We used a machine-learned model to estimate what the named method would give for every value below; these are not calculations or measurements. Some random noise has been added.

[estimated r²SCAN] The dopant segregation energy for the a-HfO1.22N0.52/SiGe(100) heterointerface hosting interstitial vanadium (remark: an idealized interface; a learned potential made the glass) is about -1.64 eV.
For the C-on-Si substitution in the interfacial region of CaAl2 (relaxed from COD 1010450)/Si(100) (remark: an idealized interface), the interfacial dopant segregation energy expected from estimated r²SCAN is about -0.28 eV.
According to estimated r²SCAN, the segregation energy (dopant energy at the best interface site minus that inside the semiconductor) for TaIr3 on Si(110) with the In_Si substitutional defect at the interface (remark: an idealized interface) equals -2.1 eV.
Estimated segregation energy per dopant atom for the S interstitial in the interfacial region of Lu5Si3/Si(100) (remark: an idealized interface) (estimated r²SCAN): -2.2 eV.
Estimated r²SCAN dopant segregation energy (best interface site relative to the semiconductor interior, negative if the interface is preferred) for Mn at an interstitial site at the interface that Ge(110) forms with Ni2Si (Co2Si type) (remark: an idealized interface): -2.31 eV.
Estimated r²SCAN puts the minimum segregation energy (interface minus semiconductor interior, at the most favourable site) for the B_Si substitutional defect where Os (hcp) meets Si(100) (remark: an idealized interface) at about -0.8 eV.
With estimated r²SCAN, the interfacial segregation energy for the Os (hcp)/SiGe(100) heterointerface hosting the Mo interstitial (remark: an idealized interface) is -2.0 eV.
The estimated r²SCAN prediction for the best-site segregation energy (interface minus semiconductor interior) of an extra Zr atom between lattice sites at the interface of Ni5Ga3 (relaxed from COD 1523251) on Si(100) (remark: an idealized interface) is -2.56 eV.
System: the Mo interstitial sitting between the Eu film and the Ge(100) surface (remark: an idealized interface); functional: estimated r²SCAN; interfacial segregation energy (energy at the preferred interface site, taking the semiconductor interior as zero): about -4.07 eV.
The short answer is that the estimated r²SCAN bulk-to-interface segregation energy for Yb on Si(111) with the H interstitial at the interface (remark: an idealized interface) is about -1.9 eV.
Estimated r²SCAN puts the interface segregation energy for one Nb atom in an interstitial position at the plane of contact between alpha-FeSi2 and SiGe(100) (remark: an idealized interface) at -2.31 eV.
Based on estimated r²SCAN, the solute segregation energy (energy with the dopant at its preferred interface site less that with it in the semiconductor) for Pb on Si(111) with substitutional Te at the interface (remark: an idealized interface) is estimated at -2.5 eV.
Q: What is the estimated r²SCAN minimum segregation energy (interface minus semiconductor interior, at the most favourable site) for a substitutional Si atom where TaRh3 (relaxed from COD 1537859) meets Ge(110) (remark: an idealized interface)? A: -0.2 eV.
In estimated r²SCAN, the dopant segregation energy (best interface site relative to the semiconductor interior, negative if the interface is preferred) associated with the Pd2B/Si(100) interface with one Na atom in an interstitial position (remark: an idealized interface) is -1.95 eV.
With exchange and correlation described by estimated r²SCAN, the minimum segregation energy (interface minus semiconductor interior, at the most favourable site) for the YIn3 (relaxed from COD 1539399)/Si(100) interface with Bi on the Si sublattice (remark: an idealized interface) is -2.1 eV.
Method: estimated r²SCAN; property: segregation energy; structure: an interstitial Pt atom at the buried interface of CuS2-covered Si(100) (remark: an idealized interface); value: -0.7 eV.
In the estimated r²SCAN description of the N_Si substitutional defect placed at the RuO2-on-SiGe(100) interface (remark: an idealized interface), the interfacial segregation energy is -1.9 eV.
